Surrogate-model predictions

At the ML-r2SCAN meta-GGA level, Au migration by the interstitial mechanism in LiTaO3 [R3c] (rhombohedral, charge +3) shows a migration barrier of 2.23 eV. According to surrogate HSE06 hybrid DFT, P at the Si position adjacent to Ti at the C position in beta-SiC has an E_bind (positive if bound) for P_Si¹⁺ + Ti_C¹⁺ -> (P_Si–Ti_C)²⁺ of 0.32 eV.